Predictions of a model fitted to DFT for materials that may not exist.

[ML-r²SCAN+rVV10] BaCu4S3(011) [Cmcm] on a SrN2O6(111) [Pa-3] substrate (remark: this method failed a lab check): ideal work of separation (W_sep) = 0.4 J m⁻²
[ML-r²SCAN+rVV10] InSe(0001) [P-6m2] on a CuBS2(103) [I-42d] substrate (remark: this method failed a lab check): ideal work of separation (W_sep) = 0.3 J m⁻²
[ML-r²SCAN+rVV10] Ta2Ni(211) [I4/mcm] on a SrBi2Ta2O9(100) [Cmc21] substrate (remark: this method failed a lab check): ideal work of separation (W_sep) = 3.9 J m⁻²
[ML-r²SCAN+rVV10] P-3m1 BaMg2As2(10-11) on C2/c NdNbO4(22-1) (remark: this method failed a lab check): ideal work of separation (W_sep) = 0.9 J m⁻²